Formula & Symmetry & Method & Result \\
\hline
N36H30Cl4O2P2Ti & P-1 & ML-r2SCAN with spin–orbit coupling & valence-band spin-splitting coefficient α 0.0000 eV Å \\
monoclinic CoCa$_{5}$N$_{5}$ & C2/m, No. 12 & ML-r2SCAN & longitudinal sound velocity 6.54 km s⁻¹ \\